Estimates from a network trained on simulations for known or invented materials (not calculations)

ML-r2SCAN+rVV10 predicts that 91Al2O3·9Ta2O5 glass (remark: a learned potential made the glass) has a formation energy of -3.20 eV/atom. ML-r2SCAN+rVV10 predicts that amorphous Al43La36Hf21 oxide (remark: a learned potential made the glass) has a formation energy of -3.56 eV/atom. ML-r2SCAN+rVV10 predicts that Ti41Ge29As30 glass (remark: a learned potential made the glass) has a formation energy of -0.44 eV/atom. ML-r2SCAN+rVV10 gives 47.8B2O3·29.2Al2O3·23ZrO2 glass (remark: a learned potential made the glass) a formation energy of -2.90 eV/atom. ML-r2SCAN+rVV10 predicts that 39.7B2O3·25.6P2O5·34.7SrO glass (remark: a learned potential made the glass) has a formation energy of -2.69 eV/atom. ML-r2SCAN+rVV10 predicts that P45N38H17 glass (mass density 2.910 g cm⁻³) (remark: a learned potential made the glass) has a formation energy of -0.41 eV/atom. ML-r2SCAN+rVV10 gives amorphous Ta70Zr12Al11Si7 oxide (remark: a learned potential made the glass) a formation energy of -3.10 eV/atom. ML-r2SCAN+rVV10 gives amorphous Ge19Te75Se6 (remark: a learned potential made the glass) a formation energy of 0.06 eV/atom. ML-r2SCAN+rVV10 gives amorphous La32Ta33Al27W8 oxide (remark: a learned potential made the glass) a formation energy of -3.27 eV/atom. ML-r2SCAN+rVV10 gives 46Ta2O5·30La2O3·24Nb2O5 glass (remark: a learned potential made the glass) a formation energy of -3.24 eV/atom. ML-r2SCAN+rVV10 gives Si0.55Ca0.2Zr0.14Y0.11O1.357N0.259 glass (remark: a learned potential made the glass) a formation energy of -2.94 eV/atom. ML-r²SCAN predicts that Co68Sn17B15 glass (remark: a learned potential made the glass) has a formation energy of 0.14 eV/atom. ML-r2SCAN+rVV10 predicts that Al0.7Zr0.3O1.262N0.259 glass (remark: a learned potential made the glass) has a formation energy of -2.99 eV/atom. ML-r2SCAN+rVV10 gives amorphous H41C21N24Si14 at 2.296 g/cm³ (remark: a learned potential made the glass) a formation energy of -0.40 eV/atom. ML-r2SCAN+rVV10 predicts that Ag18Ge46Si7Te29 glass (remark: a learned potential made the glass) has a formation energy of 0.12 eV/atom. ML-r2SCAN+rVV10 predicts that Si39Sb61 glass (remark: a learned potential made the glass) has a formation energy of 0.20 eV/atom. ML-r2SCAN+rVV10 predicts that 80BaO·20TeO2 glass (remark: a learned potential made the glass) has a formation energy of -2.58 eV/atom. ML-r2SCAN+rVV10 predicts that (In2O3)0.923(ZnO)0.077 glass (remark: a learned potential made the glass) has a formation energy of -1.76 eV/atom. ML-r2SCAN+rVV10 predicts that amorphous Zn75Ti20Pb5 oxide (remark: a learned potential made the glass) has a formation energy of -2.02 eV/atom. ML-r2SCAN+rVV10 gives Ge33C58O9 glass (mass density 2.197 g cm⁻³) (remark: a learned potential made the glass) a formation energy of 0.23 eV/atom. ML-r2SCAN+rVV10 predicts that Si56B17C14N13 glass (at.%, mass density 2.429 g cm⁻³) (remark: a learned potential made the glass) has a formation energy of 0.03 eV/atom. ML-r2SCAN+rVV10 predicts that amorphous Ag29Ba18Se53 (remark: a learned potential made the glass) has a formation energy of -0.70 eV/atom. ML-r2SCAN+rVV10 predicts that 29Al2O3·37.4SiO2·33.5ZrO2 glass (remark: a learned potential made the glass) has a formation energy of -3.24 eV/atom. ML-r²SCAN gives Co68Y22Hf10 glass (remark: a learned potential made the glass) a formation energy of -0.01 eV/atom. ML-r2SCAN+rVV10 predicts that Ga22Si5Te73 glass (remark: a learned potential made the glass) has a formation energy of -0.12 eV/atom. ML-r2SCAN+rVV10 predicts that 30.9Li2O·52.9GeO2·16.2Al2O3 glass (remark: a learned potential made the glass) has a formation energy of -2.31 eV/atom. ML-r2SCAN+rVV10 predicts that Ge54Sb16Se8S22 glass (remark: a learned potential made the glass) has a formation energy of -0.01 eV/atom. ML-r2SCAN+rVV10 predicts that 73.4SiO2·14.6Al2O3·12B2O3 glass (remark: a learned potential made the glass) has a formation energy of -2.91 eV/atom. ML-r2SCAN+rVV10 gives Ge21As30Se24S25 glass (remark: a learned potential made the glass) a formation energy of -0.11 eV/atom. ML-r2SCAN+rVV10 gives Si76N24 glass (at.%, mass density 2.413 g cm⁻³) (remark: a learned potential made the glass) a formation energy of -0.22 eV/atom. ML-r2SCAN+rVV10 gives 50.4Y2O3·34.7HfO2·14.9La2O3 glass (remark: a learned potential made the glass) a formation energy of -3.77 eV/atom. ML-r2SCAN+rVV10 predicts that La90H10 glass (at.%, mass density 2.354 g cm⁻³) (remark: a learned potential made the glass) has a formation energy of 0.01 eV/atom.